As₂Ru₂Y(001) [I4/mmm] | ML-RPBE | adsorption energy of O by RPBE -0.77 eV
Al₄CoGe₂Lu₂(001) [I4/mmm] | an ML model of the study of adsorption in HSE06 (starting from r²SCAN's structures) | adsorption energy of O by HSE06 -1.15 eV
Mo₁₅Se₁₉Sn₃(101̄) [P2₁/m] | an ML model of the study of adsorption in HSE06+D4 (starting from r²SCAN's structures) | adsorption energy of H2O by HSE06+D4 -0.75 eV
CuGe₃Ho₂(011̄2) [P3m1] | ML-DFT (r2SCAN) | adsorption energy of H by r2SCAN -0.41 eV
CaMn3Cu2 [P6/mmm], (11-22) surface | ML-RPBE | adsorption energy of H by RPBE -0.54 eV
As₃La₃O₁₁(100) [Pn3̄] | ML-RPBE | adsorption energy of Cl by RPBE 0.12 eV
Ge₄O₉Sr(112̄1) [P321] | ML-RPBE | adsorption energy of S by RPBE 0.19 eV
Fe4InSi3 [P63/mmc], (0001) surface | ML-RPBE | adsorption energy of N by RPBE -0.15 eV
Ga₇InMg₁₆Ni₁₆(112) [Immm] | ML-DFT (r2SCAN) | adsorption energy of F by r2SCAN -2.12 eV
Sc₂₃Se₃₂(100) [P1] | ML-DFT (r2SCAN) | adsorption energy of H by r2SCAN -0.25 eV
Al₃Mo₁₈Se₂₆Ti(101̄1) [R3̄] | an ML model of the study of adsorption in HSE06+D4 (starting from r²SCAN's structures) | adsorption energy of H by HSE06+D4 -0.07 eV
Na3YAl3Cu2Ir [F222], (311) surface | ML-RPBE | adsorption energy of H by RPBE -0.45 eV
LaPdTe(100) [P2₁3] | ML-DFT (r2SCAN) | adsorption energy of H by r2SCAN -0.31 eV
cuprous selenide (Cu₂Se) [P4₃2₁2], (102) surface plane | an ML model of the study of adsorption in HSE06 (starting from r²SCAN's structures) | adsorption energy of Cl by HSE06 0.16 eV
Cu₄Rh₉Sc(202̄1) [P6₃/mmc] | an ML model of the study of adsorption in HSE06+D4 (starting from r²SCAN+rVV10's structures) | adsorption energy of O by HSE06+D4 -0.55 eV
In5As3Se3 [Pmm2], (010) surface | ML-RPBE | adsorption energy of OH by RPBE 0.37 eV